crystal; functional; remark; work of interfacial separation [J/m^2]
R32 Ni3Se2(01-12) on I41/amd TiO2(101); ML-r²SCAN+rVV10; this method failed a lab check; 0.5
TaN(100) [Fm-3m] on top of LaAsTe(001) [Pnma]; ML-r²SCAN+rVV10; this method failed a lab check; 1.2
ZrSi2(001) [Cmcm] on top of PdAs2(100) [Pa-3]; ML-r²SCAN+rVV10; this method failed a lab check; 1.8
Au(110) [Fm-3m] on top of LaSb(100) [Fm-3m]; ML-r²SCAN+rVV10; this method failed a lab check; 1.8
Bi3Se4(0001) [R-3m] on top of Y2Si2O7(010) [C2/m]; ML-r²SCAN+rVV10; this method failed a lab check; 0.4
LaS(100) [Fm-3m] on top of TaON(100) [P2_1/c]; ML-r²SCAN+rVV10; this method failed a lab check; 1.6
P6/mmm MgB2(10-11) on Pm-3m HoRh(110); ML-r²SCAN+rVV10; this method failed a lab check; 2.7
LaZn(110) [Pm-3m] on top of YSi2(10-11) [P6/mmm]; ML-r²SCAN+rVV10; this method failed a lab check; 2.0